Machine-learning estimates, not calculations

## Cu(001) on NiSi(210) (MnP structure)
ML-predicted r²SCAN+rVV10 results
remark: this method has passed no lab check, and failed one on pairs that react
work of separation: 3.04 J/m²